amorphous Si-Y-O-N (cation ratio Si:Y = 62:38, N/(N+O) = 0.54) by ML-r²SCAN with HSE06's shift (remark: a learned potential made the glass; this method failed a lab check) → estimated band gap energy by the Tauc method 4.36 eV
Pb2CsBr5 (I4/mcm) by ML-r²SCAN+rVV10 (remark: without LO-TO splitting) → maximum zone-center phonon frequency (no LO-TO splitting) 146 cm⁻¹